Estimates from a network trained on simulations for real and hypothetical materials

Calculations on a-WNTe (atomic ratio W:N:Te = 49:27:24) with ML-r²SCAN (remark: a learned potential made the glass; the modulus is about 15% above a fully relaxed glass's) yield a Young's modulus E of 88 GPa.
Calculations on amorphous Cu41C51Hf8 with ML-r²SCAN (remark: a learned potential made the glass; the modulus is about 15% above a fully relaxed glass's) yield a Young's modulus E of 111 GPa.
Calculations on a-Si27.1Li6.3B3.7O62.9 with ML-r²SCAN+rVV10 (remark: a learned potential made the glass) yield a Young's modulus E of 61 GPa.
Calculations on a-YWTiS (atomic ratio Y:W:Ti:S = 32:25:11:32) with ML-r²SCAN (remark: a learned potential made the glass; the modulus is about 15% above a fully relaxed glass's) yield a Young's modulus E of 95 GPa.
Calculations on a-GeTeSe (atomic ratio Ge:Te:Se = 31:17:52) with ML-r²SCAN+rVV10 (remark: a learned potential made the glass) yield a Young's modulus E of 16.9 GPa.
With ML-r²SCAN, we obtain for amorphous Cr53Mo16Ti31 (remark: a learned potential made the glass; the modulus is about 15% above a fully relaxed glass's) a Young's modulus E of 111 GPa.
Calculations on a-Ta21.7Te8O70.3 with ML-r²SCAN+rVV10 (remark: a learned potential made the glass) yield a Young's modulus E of 78 GPa.
With ML-r²SCAN+rVV10, we obtain for amorphous Sb53As12S35 (remark: a learned potential made the glass) a Young's modulus E of 25.9 GPa.
Calculations on amorphous Ge70Bi23Mo7 oxide with ML-r²SCAN+rVV10 (remark: a learned potential made the glass) yield a Young's modulus E of 46.0 GPa.
Calculations on amorphous Bi52Ta35Ti13 oxide with ML-r²SCAN+rVV10 (remark: a learned potential made the glass) yield a Young's modulus E of 68 GPa.
Calculations on a-Si17.2Ga10.2In9.1O63.4 with ML-r²SCAN+rVV10 (remark: a learned potential made the glass) yield a Young's modulus E of 81 GPa.
Calculations on a-Hf20.8In9Y6.1O64.2 with ML-r²SCAN+rVV10 (remark: a learned potential made the glass) yield a Young's modulus E of 131 GPa.
Calculations on a-Hf13.5W8.3Ge7.3Si1.5O69.4 with ML-r²SCAN+rVV10 (remark: a learned potential made the glass) yield a Young's modulus E of 67 GPa.
With ML-r²SCAN+rVV10, we obtain for a-B34.3Zn13.3O27.8N24.6 (remark: a learned potential made the glass) a Young's modulus E of 86 GPa.
Calculations on a-Si16.4La15.2Hf7.4O42.1N18.9 with ML-r²SCAN+rVV10 (remark: a learned potential made the glass) yield a Young's modulus E of 100 GPa.
With ML-r²SCAN+rVV10, we obtain for a-GeTeS (atomic ratio Ge:Te:S = 14:33:53) (remark: a learned potential made the glass) a Young's modulus E of 16.1 GPa.